Calculated results with some random noise added

crystal	space group	case	method	remark	result
aluminum arsenide	#216	interstitial P (P_{i}) diffusion, zinc-blende, charge state -1	approximate r2SCAN meta-GGA	-	migration barrier for 3D diffusion 1.02 eV
tantalum	#229	Ta-vacancy-assisted migration of Ta-site Mo, bcc	approximate r2SCAN meta-GGA	-	migration barrier for 3D diffusion 1.69 eV
Si	Fd-3m	S migration by the interstitial mechanism, diamond-cubic, charge 0	approximate r2SCAN meta-GGA	-	migration barrier for 3D diffusion 1.58 eV
LAO	#167	interstitial Sb (Sb_{i}) diffusion, rhombohedral, charge state +3	approximate HSE06 hybrid DFT	-	migration barrier for 3D diffusion 1.93 eV
W	Im-3m	Ge migration by the vacancy mechanism, bcc, on W's site, paired with a vacancy of W	approximate r2SCAN meta-GGA	-	migration barrier for 3D diffusion 2.41 eV
platinum	#225	Pt-vacancy-assisted migration of Pt-site Co, fcc	approximate r2SCAN meta-GGA	In r2SCAN the guest polarises the host, so that the supercell has 24 Bohr magnetons at the lowest form, and 20 at the saddle; The program warned of saddle_point at the lowest form or on the highest hop, so an electronic state may not be the lowest	migration barrier for 3D diffusion 1.06 eV
YAG	#230	interstitial Cr (Cr_{i}) diffusion, garnet, charge state +3, unpaired electrons: 3	approximate r2SCAN meta-GGA	-	migration barrier for 3D diffusion 0.94 eV
silica	#154	interstitial Sb (Sb_{i}) diffusion, α-quartz, charge state -1	approximate r2SCAN meta-GGA	r2SCAN's barrier changed by +0.34 eV from the smaller supercell to the larger, so it may not be converged in the cell's size; The lowest form's or the saddle's largest moves, in the smaller cell and then in HSE06, add up to over 0.8 Å, so HSE06's value is less sure	migration energy barrier along the [0 0 1] direction 1.14 eV
indium(III) oxide	#206	In-vacancy-assisted migration of In-site Mg, bixbyite, charge state -4	approximate HSE06 hybrid DFT	The guest and the vacancy have formal charges of one sign, so they may repel, and be kept together only by the definition	migration barrier for 3D diffusion 1.46 eV
gallium arsenide	#216	As-vacancy-assisted migration of As-site Se, zinc-blende, charge state -2	approximate r2SCAN meta-GGA	-	migration barrier for 3D diffusion 3.21 eV
gallium phosphide	#216	interstitial Mg (Mg_{i}) diffusion, zinc-blende, charge state +2	approximate HSE06 hybrid DFT	-	migration barrier for 3D diffusion 1.17 eV
yttria	#206	Y-vacancy-assisted migration of Y-site Ca, bixbyite, charge state -4	approximate HSE06 hybrid DFT	The guest and the vacancy have formal charges of one sign, so they may repel, and be kept together only by the definition	migration barrier for 3D diffusion 2.98 eV
STO	#140	interstitial Cl (Cl_{i}) diffusion, tetragonal, charge state -1	approximate HSE06 hybrid DFT	-	migration barrier for 3D diffusion 1.5 eV
GaN	P63mc	Hf migration by the interstitial mechanism, wurtzite, charge +2	approximate r2SCAN meta-GGA	In r2SCAN a form with the displaced host atom further from the guest, or the host further rearranged, lies up to 0.1 eV below the lowest compact form	migration energy barrier Em parallel to the (0 0 1) plane 2.32 eV
titanium carbide	#225	interstitial N (N_{i}) diffusion, rock-salt	approximate r2SCAN meta-GGA	-	migration barrier for 3D diffusion 2.73 eV
ZrO2	P21/c	C migration by the interstitial mechanism, monoclinic, charge +4	approximate r2SCAN meta-GGA	-	migration energy barrier along the [0 0 1] direction 1.1 eV
tantalum nitride	#187	Ta-vacancy-assisted migration of Ta-site Ru, WC-type	approximate r2SCAN meta-GGA	2 of the search's elastic bands or relaxations gave no result, which could hide a lower path	migration energy barrier Em parallel to the (0 0 1) plane 3.87 eV
zinc sulphide	#216	interstitial Zr (Zr_{i}) diffusion, zinc-blende, charge state +2	approximate r2SCAN meta-GGA	-	migration barrier for 3D diffusion 0.36 eV
Ge	Fd-3m	Cu migration by the interstitial mechanism, diamond-cubic, charge +1	approximate HSE06 hybrid DFT	The lowest form's or the saddle's largest moves, in the smaller cell and then in HSE06, add up to over 0.8 Å, so HSE06's value is less sure	migration barrier for 3D diffusion 0.25 eV
SiGe	F-43m	Sn migration by the interstitial mechanism, ordered zinc-blende, charge 0	approximate HSE06 hybrid DFT	-	migration barrier for 3D diffusion 1.7 eV
GaSb	F-43m	Ar migration by the interstitial mechanism, zinc-blende, charge 0	approximate r2SCAN meta-GGA	-	migration barrier for 3D diffusion 1.42 eV
copper	#225	Cu-vacancy-assisted migration of Cu-site Al, fcc	approximate r2SCAN meta-GGA	-	migration barrier for 3D diffusion 0.78 eV
gold	#225	Au-vacancy-assisted migration of Au-site Re, fcc	approximate r2SCAN meta-GGA	-	migration barrier for 3D diffusion 1.34 eV
aluminum oxide	#167	O-vacancy-assisted migration of O-site S, corundum, charge state +2	approximate r2SCAN meta-GGA	-	migration barrier for 3D diffusion 2.05 eV